In(101) on LaInO3(010) (orthorhombic perovskite structure) by ML-r2SCAN+rVV10 (remark: this method failed a lab check) → work of adhesion W_ad (at most 2γ_metal) 1.06 J m-2
Co2La2B in C2/c, monoclinic by ML-r2SCAN → product of resistivity and electron mean free path along the most favourable axis 24.4 ×10⁻¹⁶ Ω m²
Cd2Ga8Sn in Cmmm by ML-r2SCAN → localised surface plasmon Q factor (−ε_1/ε_2) for 633 nm light 1.14
ScPd2K4As in Amm2, orthorhombic by ML-r2SCAN+rVV10 shifted to the HSE06 gap → refractive index along the c axis at 589 nm 3.46